Surrogate-model predictions

surrogate r2SCAN+rVV10 predicts that Hf(0001) on BaO-ended BaZrO3(001) (cubic perovskite structure) (remark: this method failed a lab check: a work of adhesion's change between two substrates) has a work of separation of 1.23 J/m2. surrogate r2SCAN+rVV10 gives ZnF2(101) [P42/mnm] covered by Sn(100) [I41/amd] (remark: this method failed a lab check: work of separation) a work of separation of 0.48 J/m2. surrogate r2SCAN+rVV10 gives PrPt2(110) [Fd-3m] covered by Nb4AlC3(0001) [P63/mmc] a work of separation of 3.91 J/m2. surrogate r2SCAN+rVV10 gives Ti2Se(010) [Pnnm] covered by PtSb(10-11) [P63/mmc] a work of separation of 2.88 J/m2. surrogate r2SCAN+rVV10 gives V3Ge(100) [Pm-3n] covered by Lu(10-11) [P63/mmc] a work of separation of 3.39 J/m2. surrogate r2SCAN+rVV10 predicts that In(110) [I4/mmm] covered by Cu(100) [Fm-3m] has a work of separation of 2.1 J/m2. surrogate r2SCAN+rVV10 gives Mo2B(001) [I4/mcm] covered by Hf5Al3N(10-10) [P63/mcm] a work of separation of 4.4 J/m2. surrogate r2SCAN+rVV10 predicts that MgTiO3(0001) [R-3] covered by GaSb(100) [F-43m] has a work of separation of 0.74 J/m2. surrogate r2SCAN+rVV10 gives Fm-3m Th(100) on Pm-3m TlCl(110) (remark: this method failed a lab check: work of separation) a work of separation of 1.12 J/m2. surrogate r2SCAN+rVV10 gives AlSb(110) [F-43m] covered by Mg2V2O7(001) [P-1] a work of separation of 0.74 J/m2. surrogate r2SCAN+rVV10 gives SrZn2P2(0001) [P-3m1] covered by AlB2(0001) [P6/mmm] (remark: this method failed a lab check: work of separation) a work of separation of 1.06 J/m2. surrogate r2SCAN+rVV10 predicts that Y3GaO6(110) [Cmc21] covered by Cu(111) [Fm-3m] (remark: this method failed a lab check: work of separation) has a work of separation of 0.97 J/m2. surrogate r2SCAN+rVV10 gives Na(100) [Im-3m] covered by ZrS(001) [P4/nmm] a work of separation of 0.5 J/m2. surrogate r2SCAN+rVV10 gives Pm-3m TmMg(110) on I41/amd TiO2(101) (remark: this method failed a lab check: work of separation) a work of separation of 2.67 J/m2. surrogate r2SCAN+rVV10 predicts that Li(110) [Im-3m] covered by Pd(111) [Fm-3m] has a work of separation of 3.05 J/m2. surrogate r2SCAN+rVV10 gives ZrGe(110) [Pnma] covered by CoSn(10-10) [P6/mmm] a work of separation of 2.88 J/m2. surrogate r2SCAN+rVV10 gives K3P(0001) [P63/mmc] covered by NdGa2(0001) [P6/mmm] (remark: this method failed a lab check: work of separation) a work of separation of 0.67 J/m2. surrogate r2SCAN+rVV10 predicts that LaCuO2(01-12) [R-3m] covered by MoO2(100) [P42/mnm] (remark: this method failed a lab check: work of separation) has a work of separation of 0.8 J/m2. surrogate r2SCAN+rVV10 predicts that InTaO4(110) [P2/c] covered by AlTi4N3(0001) [P63/mmc] (remark: this method failed a lab check: work of separation) has a work of separation of 3.17 J/m2. surrogate r2SCAN+rVV10 predicts that SnO2(110) [P42/mnm] covered by Cs(110) [Im-3m] (remark: this method failed a lab check: work of separation) has a work of separation of 1.27 J/m2. surrogate r2SCAN+rVV10 predicts that FeSi(110) [P213] covered by WSi2(101) [I4/mmm] (remark: this method failed a lab check: work of separation) has a work of separation of 3.92 J/m2. surrogate r2SCAN+rVV10 predicts that La(111) in contact with Sn-ended Ti2SnC(0001) (211 MAX structure) (remark: this method has passed no lab check, and failed one on pairs that react) has a work of separation of 2.67 J/m2. surrogate r2SCAN+rVV10 gives K2O(111) [Fm-3m] covered by YSi2(10-11) [P6/mmm] (remark: this method failed a lab check: work of separation) a work of separation of 0.41 J/m2. surrogate r2SCAN+rVV10 gives PaAs(100) [Fm-3m] covered by Cr3C2(100) [Pnma] a work of separation of 3.48 J/m2. surrogate r2SCAN+rVV10 gives ZnSe(110) [F-43m] covered by ZnGeAs2(110) [I-42d] a work of separation of 1.25 J/m2. surrogate r2SCAN+rVV10 predicts that Rh2P(100) [Fm-3m] covered by Zr5Ge3(10-10) [P63/mcm] has a work of separation of 4.97 J/m2. surrogate r2SCAN+rVV10 predicts that K2PtCl6(111) [Fm-3m] covered by W2C(101) [Pbcn] (remark: this method failed a lab check: work of separation) has a work of separation of 1.78 J/m2. surrogate r2SCAN+rVV10 predicts that K3OI(100) [Pm-3m] covered by HfO2(100) [P42/nmc] has a work of separation of 1.68 J/m2. surrogate r2SCAN+rVV10 predicts that PdGe(101) [Pnma] covered by Mo2N(001) [I41/amd] has a work of separation of 2.78 J/m2. surrogate r2SCAN+rVV10 gives Ta(110) in contact with Mo2N(100) (anti-anatase structure) (remark: this method has passed no lab check, and failed one on pairs that react) a work of separation of 4.45 J/m2. surrogate r2SCAN+rVV10 gives Cu15Si4(110) [I-43d] covered by NbGe2(10-10) [P6222] a work of separation of 3.11 J/m2. surrogate r2SCAN+rVV10 gives LiZn(100) [Fd-3m] covered by V3Si(100) [Pm-3n] a work of separation of 2.46 J/m2.